Surrogate-model predictions

| compound | theory | ideal work of separation (W_sep) [J/m^2] |
|---|---|---|
| Ia-3 Lu2O3(110) on I-43d Bi4Si3O12(110) | ML-estimated r²SCAN+rVV10 | 1.68 |